Approximate values: calculated results with some random noise added.

We consider the Rh Σ19(331) GB with interstitial S at site 1, for which the approximate r²SCAN (Ansatz, on a learned potential's structure, mesh ang: 20) segregation energy per defect is about -1.42 eV.
For monolayer SnS2 stacked on monolayer WTeS, the approximate r²SCAN+rVV10 with HSE06 band edges electron barrier from the lower sheet into the upper is about 0.06 eV.
The predicted binding energy (positive if they attract) (N_O(0) + Zn_In(-1) → N_O–Zn_In(-1)) for the N(O)-Zn(In) complex in bixbyite In2O3, using approximate PBE0, is about 0.34 eV.
The approximate r²SCAN+rVV10 with HSE06 band edges conduction offset (film less substrate) for C2/m HgCdO2(11-1) on Pm-3m K3OI(110) is about -1.69 eV.
Based on approximate r²SCAN+rVV10, the work of separation for the PrScO3(001)/TlF(001) interface is estimated at 0.95 J/m².
The approximate DFT-HSE06 data give the binding energy (positive if they attract) (between neutral defects) for the Mg(Zn)-O(i) complex in InGaZnO4 (P2/m, an ordered alloy) as 0.09 eV.
With approximate DFT-r2SCAN, the free energy of segregation to grain boundaries for vanadium in Rh at 800 K is -0.29 eV.
In this work, the free energy of segregation to grain boundaries for Te in Au at 700 K at the approximate DFT-r2SCAN level is about -0.4 eV.
At the approximate r²SCAN+rVV10 with HSE06 band edges level, the conduction offset (film less substrate) for a WSe2(0001)/AlGa3N4(010) [wurtzite (11-20)] stack is about -1.25 eV.
The table lists the approximate DFT-HSE06 binding energy (positive if they attract) (Ca_Ga(0) + P_N(+1) → Ca_Ga–P_N(+1)) for the Ca(Ga)-P(N) complex in hexagonal GaN (remark: Ca_Ga–P_N can rearrange into a lower defect) as about 1.0 eV.
Question: For the C–vacancy pair moving on the O sublattice in Ga2O3 (C2/m, β-phase, neutral charge state), what is the top of the highest hop in which the guest moves in approximate DFT-HSE06? Answer: about 2.02 eV.
In the approximate DFT-HSE06 description of the Zn(Ga)-V(N) complex in wurtzite GaN (P63mc), the metastable transition level below conduction band (+1/0) is 2.69 eV.
Entry for the Ag(Si)-H(i) complex in diamond cubic Si: approximate DFT-HSE06 transition level above valence band (+1/0) = 0.27 eV.
